According to ML-r²SCAN, HgBaBe₂O₄ (space group Pc) has a shear modulus of 46.3 GPa.

According to ML-r²SCAN, non-crystalline Al₂₂.₃Si₁₄.₄La₄.₅O₃₈.₂N₂₀.₆ (remark: a learned potential made the glass) has an estimated gap with tail states of 3.16 eV.